Estimates, from a fitted model

Columns: ML-estimated Debye temperature [K]; ML-estimated incompressibility [GPa]
Ba$_{0.5}$Sr$_{0.5}$Sn$_{3}$ = 180 35.2
Tb$_{2}$Ga$_{3}$Sn$_{6}$ = 220 61
Ba$_{2}$TmMg$_{2}$Cd$_{2}$ = 170 28.2
In$_{4}$PtO = 200 87
Hf$_{0.99}$Sm$_{0.01}$ = 240 110
SrInSi = 230 46.3
C$_{2}$GdPt = 350 167
Ba$_{2}$CoSe$_{2}$Cl$_{2}$O$_{2}$ = 200 36.2
Ba$_{3}$Cd$_{4}$Ni$_{2}$Sb$_{6}$ = 200 44.5
Ba$_{3}$AlSb$_{0.3}$P$_{2.7}$ = 230 39.6
Hf$_{0.3}$Gd$_{0.7}$O$_{1.97}$ = 390 154
SrNa6C6N4 = 320 30.7
Ba3Ca6Mg3Si8O28 = 510 99
LiSr2Si3 = 360 49.5
Li$_{0.3}$Nb$_{0.96}$V$_{0.04}$S$_{2}$ = 330 75
Bi0.43CeGe1.57Zr2 = 270 91
SmCrSi2 = 390 109
Cr2C = 660 242
YGaB$_{6}$Ru = 690 196
Ca$_{2}$CuTe$_{0.45}$S$_{0.55}$O$_{6}$ = 440 95
SrPtBi = 180 67
PrRuC$_{2}$ = 400 165
Zr5Ge3Cu = 380 130
BaBi$_{2}$ = 140 36.5